Estimated by a model fitted to DFT

According to ML-r2SCAN+rVV10, Pnma Ru4Si3(001) on P-43m Cu3TaS4(100) (remark: this method failed a lab check: work of separation) has an interfacial work of separation of 1.3 J/m^2.

At the ML-r2SCAN+rVV10 level, HfN(100) (Fm-3m)/ZnGeAs2(110) (I-42d) (remark: this method failed a lab check: work of separation) shows an interfacial work of separation of 1.8 J/m^2.